Surrogate-model predictions

Crystal; Method; Remark; Interfacial work of separation [J/m2]
P4/nmm BaHBr(001) on Fm-3m ZrO2(111); ML-r2SCAN+rVV10; -; 0.31
Pm-3m SrMg(110) on P63/mmc Tc(0001); ML-r2SCAN+rVV10; -; 2.4
Hf (10-11)/CrB4 (001) interface; ML-r2SCAN+rVV10; -; 4.54
Zr (10-11)/Ir (110) interface; ML-r2SCAN+rVV10; -; 6.26
Sc5Ge3 (10-10)/hexagonal NbN (10-11) interface; ML-r2SCAN+rVV10; -; 3.55
MoC (10-10)/YPt3 (111) interface; ML-r2SCAN+rVV10; -; 3.84
P-43m Cu3TaTe4(100) on P-42m AgIn5Se8(001); ML-r2SCAN+rVV10; -; 0.86
BaSiN2 (010)/NaI (110) interface; ML-r2SCAN+rVV10; -; 0.37
Pm-3m SrHg(100) on Fm-3m CaF2(110); ML-r2SCAN+rVV10; this method failed a lab check: work of separation; 0.59
Ho (10-11)/Cr2AlC (0001) interface; ML-r2SCAN+rVV10; -; 3.53
NbRu (111)/WC (11-20) interface; ML-r2SCAN+rVV10; -; 4.9
Li3As (0001)/CuCl (100) interface; ML-r2SCAN+rVV10; -; 1.02
As2Te3 (001)/CaNb2O6 (100) interface; ML-r2SCAN+rVV10; -; 0.35
Pd2Si (0001)/Er2O2Se (0001) interface; ML-r2SCAN+rVV10; this method failed a lab check: work of separation; 1.53
Cu2SnTe3 (010)/K2UO4 (001) interface; ML-r2SCAN+rVV10; this method failed a lab check: work of separation; 0.26
TiB2 (10-11)/Te2O5 (100) interface; ML-r2SCAN+rVV10; this method failed a lab check: work of separation; 3.23
BiTi8O7 (010)/orthorhombic BaTiO3 (100) interface; ML-r2SCAN+rVV10; this method failed a lab check: work of separation; 1.29
Fm-3m RbH(100) on Fm-3m AgBr(100); ML-r2SCAN+rVV10; -; 0.78
Na (100)/LiZnP (110) interface; ML-r2SCAN+rVV10; this method failed a lab check: work of separation; 0.55
P63/mmc Sm(0001) on Cmcm CaAg(010); ML-r2SCAN+rVV10; -; 1.33
Sr2Nb5O9 (001)/ZrC (100) interface; ML-r2SCAN+rVV10; -; 1.28
Ru2Si (010)/V8N (100) interface; ML-r2SCAN+rVV10; -; 6.04
LaZn (100)/CrB4 (101) interface; ML-r2SCAN+rVV10; -; 3.31
Al (001) coating on In2O3 (01−12) (corundum type); ML-r2SCAN+rVV10; this method failed a lab check: a work of adhesion's change between two substrates; 2.3
Pm-3m LaPd3(100) on P4/mcc NbTe4(100); ML-r2SCAN+rVV10; -; 2
Ti6Ge5 (010)/NaTmS2 (10-14) interface; ML-r2SCAN+rVV10; this method failed a lab check: work of separation; 1.08
Cmcm Zr3AlN(001) on Pnnm RuP2(001); ML-r2SCAN+rVV10; this method failed a lab check: work of separation; 3.48
TaN (10-10) [P-6m2]/NdGa2 (10-11) interface; ML-r2SCAN+rVV10; -; 1.88
TbHg (111)/TiB (001) interface; ML-r2SCAN+rVV10; -; 3.14
Rh (001) coating on molybdenum disilicide-structured WSi2 (110); ML-r2SCAN+rVV10; this method has passed no lab check, and failed one on pairs that react; 5.27
RuO2 (101)/TiO2 (101) [P4_2/mnm] interface; ML-r2SCAN+rVV10; this method failed a lab check: work of separation; 2.98
Ru (0001) coating on CuAl2-structured Ta2B (101); ML-r2SCAN+rVV10; this method has passed no lab check, and failed one on pairs that react; 5.32